Estimates, from a fitted model

For each compound: ML-estimated melting temperature [kelvin]; ML-estimated bulk modulus K [GPa]; ML-estimated volume per atom V₀ [Å³]
NbCoLa, 1201, 81, 20.6
Zn0.29Mg0.71Se, 1573, 55, 24.9
Rb3TbCl6, 1073, 16.1, 34.9
Al2MnO5, 1984, 207, 9.44
FeSb2Se4 [Fd-3m], 895, 34.2, 25.0
KLuF4 [I41/a], 1230, 53, 15.41
TlAsP2Se6 [No. 148], 727, 22.8, 26.1
La2B17, 2840, 193, 9.37
Cu1.95Zn1.1Sn0.768Ge0.192Se4, 1114, 62, 22.7
Co3InNa3Cs9I21, 707, 11.7, 43.4
Bi2FeCs3Br12, 722, 11.7, 36.9
BIr3, 1860, 339, 12.28
Cs3YbCl6, 1048, 16.7, 36.7
TlPr, 1427, 51, 29.1
CsGe4 [No. 139], 807, 36.0, 27.2
scandium(III) selenide (Sc2Se3), 1813, 56, 23.9
Pb3Fe2Se2Cl26, 422, 14.4, 27.7
Nb4N4.232K0.368O0.48, 2328, 247, 11.70
Co2Ce3Rb9Cs4Cl26, 891, 18.4, 33.2
Ir5Ge2, 1702, 285, 14.29
VCu, 1435, 154, 12.77
La2Ga17, 838, 71, 19.42
CdBaF4, 1290, 60, 16.01
MnRb3Br5, 772, 14.5, 36.1